- BaAg2Cl4 (space group I-42d): ML-r2SCAN+SOC CB spin splitting 0.0 meV
- Zn4Ta8Ca3Sr9O36 (space group P212121), 300 K: ML-DFT (r2SCAN) lattice component of thermal conductivity (κl) 2.08 W/m·K
- Ni9SnGe28Pt7 (space group Ccce): ML-DFT (r2SCAN) Im ε_inter at ħω = 5 eV 10.0
- Cs2SBr4Cl2 (space group I4/mmm): ML-DFT (r2SCAN) r2SCAN band gap before spin-orbit correction 1.80 eV